Properties predicted by machine learning for materials that may not exist.

We ran ML-r2SCAN on Ba2PdZn4Sn3 [P-4m2] and found that its resistivity times mean free path along worst axis is 46.8 ×10⁻¹⁶ Ω m².